Formula & Symmetry & System & Functional & Remark & Result \\
\hline
GaN channel with a Hf0.5Si0.5O1.71N0.19 dielectric & - & - & ML-r²SCAN with hybrid band edges & a learned potential made the glass; this method failed a lab check & electron barrier from GaN into Hf0.5Si0.5O1.71N0.19 2.67 eV \\
As2BiIn2(0001) surface & P-6m2 & - & ML-r²SCAN+rVV10 & - & specific surface energy 0.43 J/m^2 \\
Hf3N11NbTi9 & Pm & neutral niobium vacancy defect (Vac_Nb), Nb-rich growth conditions & ML-r²SCAN+rVV10 & - & formation energy 1.24 eV \\
PF5 & P63/mmc & - & ML-r²SCAN+rVV10 & - & hole mass 12.1 m_e \\
P9Te71Se20 glass & - & - & ML-r²SCAN+rVV10 & a learned potential made the glass & density 5.29 g/cm3 \\
As2CuO6 & P-1 & - & ML-HSE06, on the structure from r²SCAN & - & high-frequency dielectric constant 3.37 \\
double-layer RuOBr2 & - & - & ML-r²SCAN+rVV10 & this method failed a lab check & ideal work of separation 0.276 J/m^2 \\
Rb8Zn3BeTi4Se16 & Pm & - & ML-r²SCAN & - & ε_elec from r2SCAN 4.59 \\
AsAuK2S4 & P2_1/m & - & ML-r²SCAN & - & ΔH_f -0.73 eV per atom \\
La2Ru(1 0 0) surface & C2/m & - & ML-r²SCAN & - & specific surface energy 0.61 J/m^2 \\
Si66N17H12O5 glass (2.213 g/cm3) & - & - & ML-r²SCAN+rVV10 & a learned potential made the glass & formation energy relative to the pure elements -0.34 eV per atom \\
Al12As8Li3NaSi4 & P3m1 & - & ML-r²SCAN & - & static ε_r 14.6 \\
Br25Mn10Rb4Te6U3 & I-42m & - & ML-r²SCAN+U & - & hole mass 9.5 m_e \\
Ca2O3Zn & Cmc2_1 & calcium-site iron (Fe_Ca) & ML-DD-RSH-CAM & further charges may be stable & transition level ε(0/1+) measured from the VBM 4.18 eV \\
Ca8Ru4Sc6Ta3Y3 & P3m1 & - & ML-r²SCAN & - & predicted energy gap 0.00 eV \\
CaO4Zn3 & Cm & hydrogen at an interstitial site (H_i) & ML-HSE06 & further charges may be stable & transition level ε(0/1+) measured from the VBM 2.98 eV \\